Crystal	Symmetry	Theory	Birefringence
monoclinic K2U2MoO10	P21/c, No. 14	ML-r2SCAN	0.084
cubic Li4Be3As3O12Cl	P-43n, No. 218	ML-r²SCAN+U, of the electrons alone, at long wavelengths	0.001
rhombohedral Ni4P2SeCl2O10	R3, No. 146	ML-HSE06	0.045
orthorhombic Zr2TiO6	Pnma, No. 62	ML-r²SCAN+U and HSE06	0.107